# Surrogate-model predictions for possibly hypothetical materials (not simulated directly)

- amorphous Mg79Y21 oxide: an ML model of a learned potential dens. 3.6 g/cc
- a-S-Ga-Sb (6 at.% Ga and 6 at.% Sb, balance S): an ML model of a learned potential dens. 2.4 g/cc
- a-Si29.8La6.5Sr1.9O42.6N19.1: an ML model of a learned potential dens. 3.5 g/cc
- a-Si-Al-O (cation ratio Si:Al = 56:44): an ML model of a learned potential dens. 2.4 g/cc
- a-Si-Sr-Mg-O (cation ratio Si:Sr:Mg = 66:24:10): an ML model of a learned potential dens. 2.9 g/cc
- a-S-Ge-Sb-As-Se (23 at.% Ge, 14 at.% Sb, 12 at.% As and 5 at.% Se, balance S): an ML model of a learned potential dens. 3.7 g/cc
- amorphous Si47Sc36Al11Ta6 oxide: an ML model of a learned potential dens. 3.2 g/cc
- a-Si25.7Al12.7O43.7N17.9: an ML model of a learned potential dens. 2.7 g/cc
- a-Al-Si-Y-O (cation ratio Al:Si:Y = 65:19:16): an ML model of a learned potential dens. 3.2 g/cc
- a-Te24.5Sc8.8Mg3.3O59.7N3.8: an ML model of a learned potential dens. 4.4 g/cc
- amorphous As oxynitride with 35% N: an ML model of a learned potential dens. 4.0 g/cc
- a-La22.8Si15.2O57.1N5: an ML model of a learned potential dens. 5.1 g/cc
- a-Te-As-Se (33 at.% As and 31 at.% Se, balance Te): an ML model of a learned potential dens. 4.9 g/cc
- a-Al-Si-Y-O (cation ratio Al:Si:Y = 41:34:25): an ML model of a learned potential dens. 3.3 g/cc
- a-S-As-Te-Ge (19 at.% As, 16 at.% Te and 13 at.% Ge, balance S): an ML model of a learned potential dens. 3.4 g/cc
- a-La-Al-Si-O (cation ratio La:Al:Si = 57:26:17): an ML model of a learned potential dens. 5.0 g/cc
- amorphous As72Y28 oxynitride with 40% N: an ML model of a learned potential dens. 4.6 g/cc
- silicon lanthanum yttrium oxynitride glass (La/(Si+La+Y) = 0.12, Y/(Si+La+Y) = 0.04, N/(N+O) = 0.06): an ML model of a learned potential dens. 2.9 g/cc
- a-S-As-Ga-Ge (19 at.% As, 10 at.% Ga and 9 at.% Ge, balance S): an ML model of a learned potential dens. 2.9 g/cc
- a-Se-Sb-Ge (34 at.% Sb and 22 at.% Ge, balance Se): an ML model of a learned potential dens. 5.1 g/cc
- a-Si-Al-Mg-O (cation ratio Si:Al:Mg = 52:29:19): an ML model of a learned potential dens. 2.5 g/cc
- a-Ti-Sc-Si-O (cation ratio Ti:Sc:Si = 57:32:11): an ML model of a learned potential dens. 4.0 g/cc
- amorphous Sb50Mg41Sc9 oxide: an ML model of a learned potential dens. 4.2 g/cc
- a-Y17.6Si16Ti6.4O37.2N22.8: an ML model of a learned potential dens. 4.2 g/cc
- a-S-As-Ge (24 at.% As and 4 at.% Ge, balance S): an ML model of a learned potential dens. 2.6 g/cc
- a-Si16.2Ta11.1Al6.4O59.7N6.6: an ML model of a learned potential dens. 4.1 g/cc
- amorphous Ta56Se44 oxide: an ML model of a learned potential dens. 5.2 g/cc
- a-Ga-As-Se (17 at.% As and 13 at.% Se, balance Ga): an ML model of a learned potential dens. 4.8 g/cc
- a-Se-Al-Te-Ge (26 at.% Al, 15 at.% Te and 3 at.% Ge, balance Se): an ML model of a learned potential dens. 4.2 g/cc
- a-Te-Se-Ge (25 at.% Se and 17 at.% Ge, balance Te): an ML model of a learned potential dens. 5.0 g/cc
- a-Si25.8Al6.9Sc5.8O43N18.4: an ML model of a learned potential dens. 2.8 g/cc
- a-Si-Sc-Ta-Y-O (cation ratio Si:Sc:Ta:Y = 43:36:15:6): an ML model of a learned potential dens. 3.9 g/cc